formula  space group  theory  universal anisotropy index
Al4 Cu7 La8 Zn1  P31m  ML-DFT (r2SCAN)  0.49
ZnInCrSe4  Imma  ML-r²SCAN+rVV10  0.48
In2B3  C2/m  ML-DFT (r2SCAN)  7.5
Ge2 Pu3 Zn3  Pnma  ML-DFT (r2SCAN)  0.280
N9 Nb1 Ra7 Si2  P2$_{1}$/m  ML-DFT (r2SCAN)  0.87
Ba3 Zn8  Immm  ML-DFT (r2SCAN)  1.85
La1 Nb6 Si6  P$\bar{6}$  ML-r²SCAN+rVV10  0.109
Cr2 Ge1 Te6  P$\bar{3}$1m  ML-r²SCAN+rVV10  1.27
ZrTi2Co  P4mm  ML-DFT (r2SCAN)  0.270
Cr1 La2 O6 Re1  P$\bar{4}$2m  ML-r²SCAN+U  0.34
Y4AuGa3  P4/mmm  ML-DFT (r2SCAN)  0.91
Au3 Ga14 In8 Mg44  C2/m  ML-DFT (r2SCAN)  0.187
Hf3 La2 O9  P$\bar{3}$c1  ML-DFT (r2SCAN)  0.184
Ag1 La3 Y4  P4/mmm  ML-DFT (r2SCAN)  0.64
ordered Mg$_{0.25}$Zn$_{0.75}$Fe$_{2}$  P3m1  ML-DFT (r2SCAN)  0.98
Co3 Y1  Imm2  ML-DFT (r2SCAN)  0.76
Ir3 Mn15 Ti1 Y1  I4/mmm  ML-DFT (r2SCAN)  0.29
Ag1 Fe2 Pd1  R$\bar{3}$m  ML-DFT (r2SCAN)  2.24
Ca1 Cu3 O14 P4  P2$_{1}$/c  ML-r²SCAN+U  0.34
Al5 Ba1 Ni1 Pd1  Imm2  ML-DFT (r2SCAN)  0.193
Mg1 Pd1 Zr4  P4/mmm  ML-DFT (r2SCAN)  1.92
Hf1 Ni1 Pt1 Ru1  Pmmm  ML-DFT (r2SCAN)  0.56
Co1 Cu1 Pt1 Ti1  Pmmm  ML-DFT (r2SCAN)  0.55
La1 O1 Rh1  P4$_{2}$/mmc  ML-DFT (r2SCAN)  3.1
Ba4 Ca3 Sr2 Zn3  P4/mmm  ML-DFT (r2SCAN)  0.31
Rb1 S4 Se4 Sn2 Sr2  F$\bar{4}$3m  ML-DFT (r2SCAN)  0.41
As2 Ba9 Na8 Pd3 Se7  Immm  ML-r²SCAN+rVV10  0.45
Al1 Co4 Sn1  R$\bar{3}$m  ML-DFT (r2SCAN)  1.71
Cr3 O16 P4 Sc3  P$\bar{1}$  ML-r²SCAN+U  0.89
C5 Cr1 Ti4  P$\bar{3}$m1  ML-DFT (r2SCAN)  0.0214
Co1 In1 Se1  C2/m  ML-r²SCAN+rVV10  2.21
As12 Co3 Ni1  R$\bar{3}$  ML-DFT (r2SCAN)  0.109